# Values estimated by a neural network for real and hypothetical materials (not calculations)

We ran ML-HSE06 hybrid DFT on Ba1 S4 Sr1 in P4/nbm, No. 125 and found that its estimated band-gap energy is 2.27 eV.
We ran ML-r2SCAN meta-GGA on GaPdF6 in P-1 and found that its ΔHf is -2.15 eV per atom.
When a (010)-oriented surface of Mg3 S1 Se2 in Cc, No. 9 is calculated with an ML model of the study of adsorption in HSE06+D4 (starting from r²SCAN+rVV10's structures), the HSE06+D4 adsorption energy of oxygen is 1.38 eV.
When Ag3 Au2 Cu4 Hf6 in Cm, No. 8 is calculated with ML-r2SCAN meta-GGA, the plasma energy ħω_p is 2.54 eV.
We ran ML-r²SCAN on a learned potential's paths on Sr vacancy (V_Sr) diffusion in O5 Sr1 Ti2 in C2/m, No. 12 (ion charge: 2, path: the easiest) and found that its diffusion energy barrier is 2.50 eV.
We ran ML-r2SCAN meta-GGA on P8 Ru3 Zr4 in P-4m2, No. 115 and found that its ΔHf is -0.99 eV per atom.
When Sc5W2Sb3Os10 in R3m is calculated with ML-r2SCAN meta-GGA, the bulk modulus K is 238 GPa.
When the crystalline Ta3Al–Al2O3 interface, with 7 O/nm² at the interface is calculated with ML-r2SCAN meta-GGA (remark: a learned potential made the glass), the work of adhesion Wad for rigid separation is 1.87 J/m2.
We ran ML-HSE06 hybrid DFT on K1 Li4 Na1 Rb2 S2 Se2 in P-1, No. 2 and found that its estimated band-gap energy is 3.62 eV.
When a neutral Nb vacancy (V_Nb) in Nb1 Nd1 O4 in C2/c, No. 15 (μ_Nb at the Nb-rich limit) is calculated with ML-r2SCAN meta-GGA, the formation energy E_f is 13.78 eV.
We ran ML-r2SCAN meta-GGA on the largely disordered AlAg–HfO2 interface, with 2 O/nm² at the interface (remark: a learned potential made the glass; this method failed a lab check) and found that its eWF is 3.64 eV.
When Mo1 O4 Sr2 in P2_1/c, No. 14 is calculated with ML-r²SCAN+U+rVV10, the estimated band-gap energy is 1.49 eV.